Within ML-r2SCAN+rVV10 with HSE06 band edges, Bi(0001) on MgTiO3(10−14) (ilmenite structure) is found to have a Schottky barrier height for electrons of 1.21 eV.
a GaRhHf(30-32) slab (space group P-62m, No. 189) was studied in ML-DFT (r2SCAN), where its electron work function equals 4.17 eV.
Within ML-DFT (r2SCAN), In₄AuNiBa₂ (space group Amm2, No. 38) is found to have a modulus of rigidity of 22.5 GPa.
Within ML-DFT (r2SCAN), Au₄Li₂Rb (space group P4/mmm, No. 123) is found to have an E_form of -0.34 eV atom⁻¹.
a Nb₂RhBa₂(001) slab (space group I4/mmm, No. 139) was studied in ML-r2SCAN+rVV10, where its E_surf equals 0.28 J/m2.
Within ML-DFT (r2SCAN), Ir₂La₃Ge₄ (space group P2/c, No. 13) is found to have an estimated bandgap energy of 0.00 eV.
Within ML-r2SCAN+rVV10, the (01-12) surface of K2H11C17I4N7O12 (space group R3m) (from the bulk band edges) is found to have a valence band maximum below the vacuum level of 5.79 eV.
A native Tb interstitial in TaTb₄Te₄As₃S₁₂ (space group R3, No. 146) (in the growth that favours it most) was studied in ML-r2SCAN with HSE06 band edges (remark: further charges may be stable), where its E_form (EF at midgap) equals 2.41 eV.
Cr₂AlLiO₈ (space group Cm, No. 8) was studied in ML-DFT (r2SCAN), where its me* equals 4.9 m₀.
Within an ML model of the study of a defect (r2SCAN, against HSE06's band edges), C on N's site in LiGe2N3 (space group Cmc21) (remark: further charges may be stable) is found to have a formation energy of the defect with the Fermi level at mid-gap, under growth conditions that favour it of 2.22 eV.
an Al₄Si(121) slab (space group I4/m, No. 87) was studied in ML-DFT (r2SCAN), where its electron work function equals 4.12 eV.
Within ML-r2SCAN+rVV10, Cd₂Fr₃Cl₇ (space group I4/mmm, No. 139) is found to have a me* of 0.42 m₀.